| compound | space group | system | functional | result |
|---|---|---|---|---|
| Se26 Sn7 Ti6 | P2_1/c | (100) slab | ML-DFT (r2SCAN) | ionization energy 5.70 eV |
| Ge1 O5 Sr1 V1 | C2/c | - | ML-hybrid DFT (HSE06) | predicted band gap 2.46 eV |